Values estimated by a neural network for possibly hypothetical materials (not first-principles results)

| formula | symmetry | system | method | ionization energy [eV] |
|---|---|---|---|---|
| Li3CoFeS4 | Cm | (11-2) surface | ML-DFT-r2SCAN | 5.0 |
| MnTiV2O6 | P1 | (001) surface | ML-DFT-r2SCAN | 4.0 |
| orthorhombic CuNb2O6 (110) surface | - | - | ML-DFT-r2SCAN | 6.9 |
| MnSn2SeS3 (001) surface | Pnma, orthorhombic | - | ML-r2SCAN+rVV10 | 5.0 |
| SrBeGeO4 (110) surface | P21/c, monoclinic | - | ML-DFT-r2SCAN | 6.2 |
| ScIn2CrS6 (0001) surface | R3, rhombohedral | - | ML-DFT-r2SCAN | 6.7 |
| BaHgO2 | R-3m | (01-12) surface | ML-r2SCAN+rVV10 | 4.6 |
| Bi4Ge5RuO18 (100) surface | P1, triclinic | - | ML-r2SCAN+rVV10 | 5.8 |
| CoFe2Te3 (001) surface | I-4m2, tetragonal | - | ML-DFT-r2SCAN | 4.9 |
| MnPdSi2O6 (021) surface | Cmmm, orthorhombic | - | ML-r2SCAN+U | 6.1 |
| CuMg3O6 | P-1 | (2-11) surface | ML-DFT-r2SCAN | 6.0 |
| Ce2Hf4ZrTi2N12 (010) surface | P2/c, monoclinic | - | ML-DFT-r2SCAN | 4.5 |
| Cu2GaAlS4 | I-42m | (102) surface | ML-r2SCAN+rVV10 | 5.4 |
| La4Y2O9 | C2/m | (010) surface | ML-DFT-r2SCAN | 4.3 |
| V3AsO10 | P4/n | (112) surface | ML-r2SCAN+rVV10 | 8.4 |
| Zn2In2Te5 (001) surface | C2, monoclinic | - | ML-r2SCAN+rVV10 | 5.4 |
| ordered Cd0.25Zn0.75Te (010) surface | Cmcm, orthorhombic | - | ML-DFT-r2SCAN | 5.4 |
| MgZnGaSF13 (100) surface | I-4, tetragonal | - | ML-DFT-r2SCAN | 9.9 |
| Y4N3H3 (001) surface | C2/m, monoclinic | - | ML-DFT-r2SCAN | 4.5 |
| MnAcGaS4 (121) surface | Pnma, orthorhombic | - | ML-DFT-r2SCAN | 5.2 |
| Sr8As2Te5 | R-3m | (01-12) surface | ML-r2SCAN+rVV10 | 3.9 |
| SrGa2O4 | P21/c | (100) surface | ML-DFT-r2SCAN | 5.5 |
| Al3BN4 (10-1) surface | Pc, monoclinic | - | ML-r2SCAN+rVV10 | 5.5 |
| YVO4 (001) surface | I41/a, tetragonal | - | ML-DFT-r2SCAN | 7.5 |